Properties predicted by machine learning for real and hypothetical materials

We ran ML-HSE06 + SOC on ZnS0.625Se0.125Te0.25/In0.125Al0.0625Ga0.8125As grown on GaAs(001) (remark: this method failed a lab check) and found that its valence-band offset (first layer minus the second layer) is -0.68 eV. We ran ML-HSE06 + SOC on In0.25Ga0.75As0.8125P0.1875/Hg0.375Zn0.0625Mg0.5625Se grown on InAs0.8125P0.1875(110) (remark: this method failed a lab check) and found that its valence-band offset (first layer minus the second layer) is 1.05 eV. We ran ML-HSE06 + SOC on InGaN (12.5% In)/AlGaN (6.25% Al) grown on ZnO(0001) (remark: this method failed a lab check) and found that its valence-band offset (first layer minus the second layer) is 0.12 eV. When In0.375Ga0.625As0.4375P0.5625/Al0.3125Ga0.6875As0.625Sb0.375 grown on In0.81Al0.19As(001) is calculated with ML-HSE06 + SOC (remark: this method failed a lab check), the valence-band offset (first layer minus the second layer) is -0.23 eV. When GaAsP (37.5% P)/GaP grown on AlP(001) is calculated with ML-HSE06 + SOC (remark: this method failed a lab check), the valence-band offset (first layer minus the second layer) is 0.45 eV. We ran ML-HSE06 + SOC on In0.625Ga0.375As0.3125Sb0.6875/In0.6875Ga0.3125As0.6875Sb0.3125 grown on GaSb(001) (remark: this method failed a lab check) and found that its valence-band offset (first layer minus the second layer) is 0.27 eV. When InGaSb (25% In)/AlGaSb (6.25% Al) grown on InAs(110) is calculated with ML-HSE06 + SOC (remark: this method failed a lab check), the valence-band offset (first layer minus the second layer) is 0.13 eV. When Hg0.5Zn0.3125Mg0.1875Se/Hg0.3125Mg0.6875S0.625Te0.375 on MgSe(001) is calculated with ML-HSE06 + SOC (remark: this method failed a lab check), the valence-band offset (first layer minus the second layer) is -0.07 eV. We ran ML-HSE06 + SOC on Zn0.5Cd0.5S0.1875Se0.5625Te0.25/In0.1875Al0.8125As0.6875Sb0.3125 grown on InP(001) (remark: this method failed a lab check) and found that its valence-band offset (first layer minus the second layer) is -0.57 eV. When In0.5Al0.125Ga0.375P/AlAsSb (25% Sb) grown on AlSb(110) is calculated with ML-HSE06 + SOC (remark: this method failed a lab check), the valence-band offset (first layer minus the second layer) is -0.11 eV. We ran ML-HSE06 + SOC on InAsP (75% P)/Hg0.3125Zn0.5625Cd0.125S0.125Se0.875 grown on InP(110) (remark: this method failed a lab check) and found that its valence-band offset (first layer minus the second layer) is 0.38 eV. When In0.125Ga0.875As/Hg0.0625Mg0.9375S on GaSb(001) is calculated with ML-HSE06 + SOC (remark: this method failed a lab check), the valence-band offset (first layer minus the second layer) is 1.98 eV. When In0.5Al0.5As0.0625P0.9375/InAlP (6.25% In) grown on Al0.3125Ga0.6875P(001) is calculated with ML-HSE06 + SOC (remark: this method failed a lab check), the valence-band offset (first layer minus the second layer) is 0.45 eV. We ran ML-HSE06 + SOC on InAsP (56.25% P)/CdMgS (31.25% Cd) grown on InP(001) (remark: this method failed a lab check) and found that its valence-band offset (first layer minus the second layer) is 1.70 eV. When ZnO/In0.125Al0.625Ga0.25N grown on AlN(10−10) is calculated with ML-HSE06 + SOC (remark: this method failed a lab check), the valence-band offset (first layer minus the second layer) is 0.39 eV. When SiGe (84.375% Ge)/MgS grown on GaAs(001) is calculated with ML-HSE06 + SOC (remark: this method failed a lab check), the valence-band offset (first layer minus the second layer) is 2.54 eV.